{"compound": "CaO", "space_group": "Fm-3m", "system": "point defect H_i, in the growth limit that most favours this defect", "method": "ML-r2SCAN with HSE06 band edges", "remark": "further charges may be stable", "energy of formation for net charge +1 with the electron chemical potential at the VBM [eV]": -1.1}
{"compound": "CaBeS2", "space_group": "P-4m2", "system": "point defect S_i, in the growth limit that most favours this defect", "method": "ML-r2SCAN with HSE06 band edges", "remark": "further charges may be stable", "energy of formation for net charge +1 with the electron chemical potential at the VBM [eV]": 0.3}